Machine-learned estimates follow: all values approximate what the named method would give, and none is a calculation or measurement. Some random noise has been added.

What does ML-predicted r²SCAN give for the interfacial segregation energy (energy at the preferred interface site, taking the semiconductor interior as zero) of Ge at a site normally held by Si at the boundary between Si(001) and a film of Ba (bcc) (remark: an idealized interface)? 0.0 eV.
The ML-predicted r²SCAN functional places the best-site segregation energy (interface minus semiconductor interior) for As on the Ge sublattice at the interface of PtGe₂ on Ge(111) (remark: an idealized interface) at -1.4 eV.
Our ML-predicted r²SCAN estimate of the dopant segregation energy for an interface between a-Zr₀.₉Y₀.₁O₁.₉₅ and Si(001) containing Bi on a host lattice site (remark: an idealized interface; a learned potential made the glass) is about -0.8 eV.
ML-predicted r²SCAN energy of segregation (dopant at the optimal interface site minus dopant in the semiconductor) for the Na interstitial in the interfacial region of Na/Ge(110) (remark: an idealized interface): about -1.12 eV.
ML-predicted r²SCAN puts the segregation energy per atom (most stable interface position minus a position inside the semiconductor) for the As-on-Si substitution at an interface site in the Ir₂Si (Co2Si type)/Si(111) stack (remark: an idealized interface) at -0.7 eV.
